A fitted model's guesses (not first-principles results)

## Cu2O (110) on top of Cu3TaS4 (110)
ML-r2SCAN+rVV10 with HSE06 band edges results
conduction offset (film less substrate): -0.15 eV

## SnF4 (001) on top of InTaO4 (110), fit 2
ML-r2SCAN+rVV10 with HSE06 band edges results
conduction offset (film less substrate): -3.30 eV

## F-43m ZnS(110) on I-42d CaGeN2(110)
ML-r2SCAN+rVV10 with HSE06 band edges results
conduction offset (film less substrate): -0.54 eV

## I41/amd ScVO4(100) on Fm-3m NaCl(100)
ML-r2SCAN+rVV10 with HSE06 band edges results
conduction offset (film less substrate): -3.15 eV

## BaZrN2 (001) on top of CaS (100)
ML-r2SCAN+rVV10 with HSE06 band edges results
conduction offset (film less substrate): -0.61 eV

## C2/c SnNb2O6(100) on P4/nmm SnO(001)
ML-r2SCAN+rVV10 with HSE06 band edges results
conduction offset (film less substrate): 1.19 eV

## P42/mnm MnF2(110) on P63/mmc MoSe2(0001)
ML-r2SCAN+rVV10 with HSE06 band edges results
conduction offset (film less substrate): 1.43 eV

## SnF4 (001) on top of hexagonal GaN (10-10)
ML-r2SCAN+rVV10 with HSE06 band edges results
conduction offset (film less substrate): -1.98 eV

## LuTaO4 (010) on top of BaB2O4 (11-20)
ML-r2SCAN+rVV10 with HSE06 band edges results
conduction offset (film less substrate): -1.38 eV

## CsCl (110) on top of CeO2 (111)
ML-r2SCAN+rVV10 with HSE06 band edges results
conduction offset (film less substrate): 2.85 eV

## ScPtSb (110) on top of BaAu2P4 (011)
ML-r2SCAN+rVV10 with HSE06 band edges results
conduction offset (film less substrate): 0.68 eV

## P63/m LaBr3(10-10) on Fm-3m Ba2MgWO6(111)
ML-r2SCAN+rVV10 with HSE06 band edges results
conduction offset (film less substrate): -1.34 eV

## CaZn2P2 (0001) on top of Si (100), fit 2
ML-r2SCAN+rVV10 with HSE06 band edges results
conduction offset (film less substrate): 0.37 eV

## K2HgO2 (001) on top of HfGeO4 (112)
ML-r2SCAN+rVV10 with HSE06 band edges results
conduction offset (film less substrate): -1.19 eV

## ZnO (11-20) on top of GeO2 (100) (P41212)
ML-r2SCAN+rVV10 with HSE06 band edges results
conduction offset (film less substrate): -1.46 eV

## KBiS2 (10-14) on top of Ge (111), fit 2
ML-r2SCAN+rVV10 with HSE06 band edges results
conduction offset (film less substrate): -0.70 eV